the single-layer PtTe₂/Pb(111) interface was studied in ML-r2SCAN+rVV10, where its unrelaxed work of separation W_sep equals 0.53 J m⁻².
Within ML-r2SCAN+rVV10, monolayer BiOCl on TiN(100) is found to have an unrelaxed work of separation W_sep of 0.55 J m⁻².
monolayer BiOI on TaS2 was studied in ML-r2SCAN+rVV10, where its unrelaxed work of separation W_sep equals 0.25 J m⁻².
monolayer BiOBr on RuO2(110) was studied in ML-r2SCAN+rVV10, where its unrelaxed work of separation W_sep equals 0.40 J m⁻².
Within ML-r2SCAN+rVV10, monolayer MoSi2N4 on RuO2(110) is found to have an unrelaxed work of separation W_sep of 0.39 J m⁻².
Within ML-r2SCAN+rVV10, the single-layer arsenene/NiAl(110) interface is found to have an unrelaxed work of separation W_sep of 1.11 J m⁻².
the single-layer ZrNCl/Ag(111) interface was studied in ML-r2SCAN+rVV10, where its unrelaxed work of separation W_sep equals 0.42 J m⁻².
the single-layer WSi₂N₄/PdTe₂ interface was studied in ML-r2SCAN+rVV10, where its unrelaxed work of separation W_sep equals 0.27 J m⁻².
Within ML-r2SCAN+rVV10, monolayer PdS2 on PtTe2 is found to have an unrelaxed work of separation W_sep of 0.29 J m⁻².
the single-layer antimonene/ZrSiS interface was studied in ML-r2SCAN+rVV10, where its unrelaxed work of separation W_sep equals 0.29 J m⁻².
monolayer BiOBr on NbN(100) was studied in ML-r2SCAN+rVV10, where its unrelaxed work of separation W_sep equals 0.69 J m⁻².
Within ML-r2SCAN+rVV10, the single-layer PtS₂/1T-TaS₂ interface is found to have an unrelaxed work of separation W_sep of 0.28 J m⁻².
Within ML-r2SCAN+rVV10, the single-layer HfSe₂/Sc(101̄0) interface is found to have an unrelaxed work of separation W_sep of 2.23 J m⁻².
Within ML-r2SCAN+rVV10, the single-layer antimonene/Cu(100) interface is found to have an unrelaxed work of separation W_sep of 1.25 J m⁻².
the single-layer ZrS₃/VS₂ interface was studied in ML-r2SCAN+rVV10, where its unrelaxed work of separation W_sep equals 0.29 J m⁻².
Within ML-r2SCAN+rVV10, the single-layer GaSe/CoSi₂(111) interface is found to have an unrelaxed work of separation W_sep of 0.32 J m⁻².
Within ML-r2SCAN+rVV10, the single-layer Bi₂Se₃/Mg(0001) interface is found to have an unrelaxed work of separation W_sep of 2.07 J m⁻².
the single-layer h-BN/Sn(100) interface was studied in ML-r2SCAN+rVV10, where its unrelaxed work of separation W_sep equals 0.30 J m⁻².
Within ML-r2SCAN+rVV10, the single-layer GaS/1T-TaSe₂ interface is found to have an unrelaxed work of separation W_sep of 0.26 J m⁻².
the single-layer BiOI/graphite interface was studied in ML-r2SCAN+rVV10, where its unrelaxed work of separation W_sep equals 0.26 J m⁻².
the single-layer PtS₂/Nb₂CS₂ interface was studied in ML-r2SCAN+rVV10, where its unrelaxed work of separation W_sep equals 0.29 J m⁻².
the single-layer GaTe/ZrN(100) interface was studied in ML-r2SCAN+rVV10, where its unrelaxed work of separation W_sep equals 1.00 J m⁻².
Within ML-r2SCAN+rVV10, the single-layer MoS₂/In(101) interface is found to have an unrelaxed work of separation W_sep of 0.46 J m⁻².
Within ML-r2SCAN+rVV10, monolayer PtS2 on NbC(100) is found to have an unrelaxed work of separation W_sep of 1.12 J m⁻².
Within ML-r2SCAN+rVV10, the single-layer GeS/Bi(011̄2) interface is found to have an unrelaxed work of separation W_sep of 0.41 J m⁻².
the single-layer BiOBr/Ti(101̄1) interface was studied in ML-r2SCAN+rVV10, where its unrelaxed work of separation W_sep equals 2.18 J m⁻².
the single-layer WSSe (Se side down)/Al(110) interface was studied in ML-r2SCAN+rVV10, where its unrelaxed work of separation W_sep equals 0.48 J m⁻².
Within ML-r2SCAN+rVV10, monolayer MoSSe (Se side down) on Ir(110) is found to have an unrelaxed work of separation W_sep of 1.68 J m⁻².
the single-layer HfS₂/VN(100) interface was studied in ML-r2SCAN+rVV10, where its unrelaxed work of separation W_sep equals 0.75 J m⁻².
the single-layer HfS₂/Mo(110) interface was studied in ML-r2SCAN+rVV10, where its unrelaxed work of separation W_sep equals 2.07 J m⁻².
Within ML-r2SCAN+rVV10, the single-layer HfSe₂/NiTe₂ interface is found to have an unrelaxed work of separation W_sep of 0.28 J m⁻².
Within ML-r2SCAN+rVV10, the single-layer α-In₂Se₃ (tetrahedral In down)/Rh(100) interface is found to have an unrelaxed work of separation W_sep of 3.16 J m⁻².